# Properties predicted by machine learning for real and hypothetical materials (not first-principles results)

70.9Ta<sub>2</sub>O<sub>5</sub>·29.1HfO<sub>2</sub> glass; ML-r²SCAN+rVV10 (remark: a learned potential made the glass); Young's modulus (Y): 98 GPa
tetragonal Ba<sub>2</sub>BiSb<sub>2</sub> in P4/mbm; ML-r²SCAN+rVV10; formation enthalpy: -0.9 eV/atom
Ga<sub>4</sub>GeO<sub>8</sub>(001)/RbH(100); ML-r²SCAN+rVV10 with HSE06 band edges; VBO (film − the substrate): -3.2 eV
AlAs<sub>0.4375</sub>P<sub>0.5625</sub>/Hg<sub>0.125</sub>Mg<sub>0.875</sub>Se, strained to Ge (110); ML-HSE06+SOC (remark: this method failed a lab check); VBO (first layer − the second layer): 0.8 eV
Ge<sub>20</sub>Sb<sub>28</sub>Se<sub>52</sub> glass; ML-r²SCAN (remark: a learned potential made the glass); static dielectric constant: 22
Mg3GeN3 in R-3; ML-r²SCAN; mean κ<sub>lat</sub> at 300 K with no phonon–isotope scattering (r2SCAN phonon BTE): 7 W/(m·K)
amorphous Hf0.7Sc0.3O1.85 on 4H-SiC; ML-r²SCAN with hybrid band edges (remark: a learned potential made the glass; this method failed a lab check); electron injection barrier: 0.8 eV
hexagonal yttrium selenide fluoride in P-6m2; ML-r²SCAN; hole effective mass: 0.7 m_0
rhombohedral BaZnHgSe<sub>3</sub> in R3m; ML-HSE06; predicted E<sub>g</sub>: 1.5 eV
monoclinic Cu<sub>5</sub>GaFeV<sub>6</sub>O<sub>23</sub> in P2<sub>1</sub>; ML-r²SCAN+U+rVV10; B<sub>0</sub>: 89 GPa
50.5SiO<sub>2</sub>·39.6MgO·9.9Ta<sub>2</sub>O<sub>5</sub> glass; an ML model of a learned potential; ρ: 3.7 g cm⁻³
orthorhombic RbK2InAs2 in No. 57; ML-r²SCAN+rVV10 (remark: without LO-TO splitting); top zone-centre optical mode: 200 cm⁻¹
orthorhombic NaCdAlF<sub>6</sub> in Pnma; ML-r²SCAN; shear modulus: 30 GPa
Ag3MgF7 in Cm; ML-HSE06; predicted E<sub>g</sub>: 1.4 eV
In<sub>0.5625</sub>Ga<sub>0.4375</sub>As<sub>0.875</sub>P<sub>0.125</sub>/In<sub>0.8125</sub>Al<sub>0.1875</sub>As, strained to InP (001); ML-HSE06+SOC (remark: this method failed a lab check); CBO (second layer − the first layer): 0.1 eV
trigonal Ba<sub>6</sub>La<sub>2</sub>Mg<sub>3</sub>Zn<sub>18</sub>Br<sub>3</sub>O in P-3m1; ML-r²SCAN; B<sub>0</sub>: 42 GPa